Surrogate-model predictions

Within ML-r²SCAN, Pd migration by the interstitial mechanism in HfO2 (space group Pca21) (polar orthorhombic, charge +2) is found to have a migration barrier of 2.23 eV.